Predictions of a model fitted to DFT for materials that may not exist (not first-principles results)

| compound | symmetry | system | functional | remark | result |
|---|---|---|---|---|---|
| ZnHgSe2 | I-42d, no. 122 | Na_Hg, growth conditions giving the lowest defect formation energy | ML-r2SCAN+rVV10 with HSE06 band edges | further charges may be stable | formation energy with Fermi level in mid gap 0.6 eV |
| Bi2SnS4(100) slab | Pnma, no. 62 | - | ML-r2SCAN+rVV10 | - | ionization energy 5.2 eV |
| cubic ThSe (100)/trigonal CaMg2As2 (10-11) interface | - | - | ML-r2SCAN+rVV10 | this method failed a lab check | work of separation 0.7 J/m² |
| SnZnBaSe4 | Fdd2, no. 43 | - | ML-DFT-r2SCAN | - | electron effective mass 0.6 electron masses |
| FeO3Al2 | P4/mmm | (110) surface | ML-RPBE | - | adsorption energy of N by RPBE 0.4 eV |
| La2InAg3Se6 | I-4, no. 82 | N_Se | an ML model of the study of a defect (r2SCAN+rVV10, against HSE06's band edges) | further charges may be stable | defect's formation energy in mid-gap, under the growth that favours it 3.1 eV |
| PaMgTl2S4 | P2/m, no. 10 | - | ML-DFT-HSE06 | - | estimated band gap 1.3 eV |
| PdRbCsI4 | Pmmm, no. 47 | - | ML-r2SCAN+rVV10 | - | estimated band gap 1.1 eV |
| largely disordered Zr3Sc/amorphous HfO2 | - | - | ML-DFT-r2SCAN | a learned potential made the glass; this method failed a lab check | effective work function 3.5 eV |
| IrSc3B2 | I4mm, no. 107 | - | ML-DFT-PBEsol | - | formation energy -0.6 eV per atom |
| Si/amorphous Al2O3 | - | - | ML-DFT-r2SCAN | a learned potential made the glass; this method failed a lab check | effective work function 3.9 eV |
| PdGa/Si (100) interface, with segregated Be | - | - | ML-r2SCAN with HSE06 band edges | this method failed a lab check | electron barrier 0.6 eV |
| amorphous As37Al34Mg23Ti6 oxynitride with 28% N | - | - | an ML model of a learned potential | - | density 3.6 g/cm³ |
| Mn2B3(211) slab | P4/m, no. 83 | - | ML-DFT-r2SCAN | - | surface energy 2.1 J/m² |
| Ag4Ga3Al4Sr(021) slab | Cmmm, no. 65 | - | ML-DFT-r2SCAN | - | surface energy 0.9 J/m² |
| Cr2Nb4Ge5 | Ibam, no. 72 | one chromium and one niobium atom with their lattice sites swapped, charge: 0 | ML-DFT-r2SCAN | - | energy to exchange two nearby atoms 0.5 eV |